Compound, Symmetry, Case, Theory, Remark, Result
F-43m CdSe(110) on Pnma NaMgF3(001), -, -, ML-r²SCAN+rVV10 with HSE06 band edges, -, valence band offset (film relative to the substrate) 4.60 eV
K (110) on top of orthorhombic perovskite-structured YAlO3 (010), -, -, ML-r²SCAN+rVV10 with HSE06 band edges, -, n-type SBH 3.01 eV
a-Lu-Zr-Zn-O (cation ratio Lu:Zr:Zn = 79:14:7), -, -, ML-r²SCAN+rVV10, a learned potential made the glass, modulus of elasticity in tension 121 GPa
"silicon phosphorus zinc lanthanum oxide glass (P/(Si+P+Zn+La) = 0.27, Zn/(Si+P+Zn+La) = 0.1, La/(Si+P+Zn+La) = 0.04)", -, -, ML-r²SCAN+rVV10, a learned potential made the glass, modulus of elasticity in tension 57 GPa
(2 2 1) TaRh2Zn surface, P4/mmm, -, ML-r²SCAN, -, work function φ 4.42 eV
Y, Fm-3m, dilute In dopant, ML-r²SCAN, -, heat of solution ΔH_sol from the pure element -1.29 eV
NaMgScMoO6, P-1, -, ML-HSE06, without LO-TO splitting, highest optical phonon frequency at Γ 878 cm-1
CaLaCrNbO6, Pc, -, ML-r²SCAN+U, without LO-TO splitting, highest optical phonon frequency at Γ 745 cm-1
Ba3SrNd8FeCo3S20, C2/m, -, ML-HSE06, 4f levels left out, predicted band gap 1.63 eV
Ba2Ge3O8, C2/m, -, ML-r²SCAN, -, hole effective mass mp* 2.92 m0
FeAg4BSe5, P1, -, ML-HSE06, -, predicted band gap 1.22 eV
Be(OH)2, P212121, -, ML-r²SCAN, -, "isotopically pure average lattice thermal conductivity at 300 K (r2SCAN, BTE) 14.3 W/(m·K)"